ML estimates.

We ran ML-r²SCAN+rVV10 on orthorhombic K2Na4(O2)3 (Pbca) and found that its formation energy is -1.18 eV per atom.